Learned estimates of DFT results for possibly hypothetical materials (not simulated directly):

## CaNi<sub>2</sub>SiP (space group P4/nmm)
ML-r2SCAN results
resistivity times mean free path along best axis: 9.4 ×10⁻¹⁶ Ω m²

## Ga3SbAs2 (space group I-4m2)
ML-r2SCAN+rVV10 shifted to the HSE06 gap results
refractive index at 589 nm (along c): 4.17

## GdGaNiIr<sub>3</sub>Pd (space group P3m1)
ML-r2SCAN results
bulk over shear modulus: 2.62

## ZnCr<sub>5</sub>S<sub>8</sub> (space group P2<sub>1</sub>2<sub>1</sub>2<sub>1</sub>)
ML-r2SCAN results
vibrational free energy (50 K): 45.0 meV/atom

## HfGe<sub>2</sub>O<sub>6</sub> (space group C2/c), T/K = 300
ML-r2SCAN results
four phonon percent of heat carrying phonons scattering: 20.4

## Li<sub>9</sub>V<sub>4</sub>Ag<sub>3</sub>Te<sub>8</sub>Se<sub>6</sub>S<sub>2</sub> (space group R3m)
ML-r2SCAN results
electron mass (along c): 6.2 m_e

## Sr12Ti2Ge2BN (space group Fm-3m)
ML-r2SCAN results
interband ε2 (0.75 eV): 21.3

## YAlCO (space group P63mc), at 300 K
ML-r2SCAN results
lattice thermal conductivity in 100 nm grains: 10.5 W/(m K)

## Bi<sub>7</sub>Sn<sub>6</sub>SbO<sub>24</sub> (space group R3)
ML-HSE06 results
predicted band gap with spin-orbit coupling: 3.17 eV

## TiSb<sub>2</sub> (space group C2/m), (010) slab
ML-r2SCAN results
tensile surface stress averaged over directions: 1.51 N/m

## FrKPbF<sub>6</sub> (space group P312)
ML-r2SCAN results
r2SCAN gap without the coupling: 4.36 eV

## P<sub>12</sub>H<sub>12</sub>HgI<sub>2</sub>N<sub>2</sub> (space group P-1)
ML-r2SCAN + SOC results
valence spin splitting coefficient α: 0.0000 eV Å

## C14H20FBrOS (space group P21)
ML-r2SCAN+rVV10 shifted to the HSE06 gap results
birefringence at 589 nm: 0.131

## PbRhTeO<sub>6</sub> (space group P-31c)
ML-r2SCAN shifted to the HSE06 gap results
predicted onset above band gap: 0.088 eV

## CaAg<sub>2</sub>TiS<sub>4</sub> (space group I-42m)
ML-r2SCAN results
hole Frohlich coupling: 1.19

## AgGaSnTe<sub>4</sub> (space group I-4)
ML-r2SCAN+rVV10 results
highest phonon frequency: 213 cm-1

## ThN<sub>2</sub> (space group C2/c), T/K = 300
ML-r2SCAN results
median speed (heat carriers): 2.50 km/s

## Hf7VO16 (space group Ama2)
ML-r2SCAN results
predicted least direct gap with spin-orbit coupling: 1.31 eV

## Lu<sub>5</sub>Nb(GeO<sub>4</sub>)<sub>6</sub> (space group Cmmm)
ML-r2SCAN+U shifted to the HSE06 gap results
refractive index at long wavelengths: 2.00

## CuZnTeSe<sub>3</sub>O<sub>10</sub> (space group P1)
ML-r2SCAN+rVV10 results
lead of parallel spins over the best other order: -3 meV per magnetic atom

## C<sub>12</sub>H<sub>22</sub>Er<sub>2</sub>O<sub>23</sub> (space group P1)
ML-r2SCAN+rVV10 results
electron density of states mass: 7.8 m_e

## AgCdPS<sub>4</sub> (space group Pc)
ML-r2SCAN results
largest longitudinal d: 7.5 pC/N

## TiW<sub>3</sub>Si<sub>2</sub> (space group Pmn2<sub>1</sub>)
ML-r2SCAN results
formation energy with spin-orbit coupling: -0.37 eV/atom

## Al<sub>4</sub>Sb<sub>3</sub>P (space group P-43m), (210) slab, from the bulk band edges
ML-r2SCAN+rVV10 results
electron affinity: 4.04 eV